These calculated values have been blurred a little, so none is exact

Compound  Case  Functional  Remark  Result
bulk hexagonal BN  C_B-N_B pair  approximate HSE06  some electrons of C_B–N_B(-2) may be the host's own; the host may rearrange around N_B(-1)  binding energy of the complex formed via C_B(-1) + N_B(-1) → C_B–N_B(-2) 2.45 eV
Hf0.5Zr0.5O2 in hafnia's polar orthorhombic form, with Hf and Zr in alternate (001) planes  nearest-neighbour pair of one Mg atom in place of a host Hf atom and Ta at a site normally held by Hf  approximate HSE06  the host may rearrange around Mg_Hf–Ta_Hf(+1)  ε(+1/0) referenced to the valence band edge 0.62 eV